Machine-learning estimates, not calculations

| Formula | Space group | Case | Functional | Association energy (positive if bound) for Ta_{Hf}[-1] + Coᵢ[0] ⇌ (Ta_{Hf}–Coᵢ)[-1] [eV] |
|---|---|---|---|---|
| HfSiO4 | I41/amd | Ta on Hf's site next to interstitial Co | ML-hybrid DFT (HSE06) | 1.24 |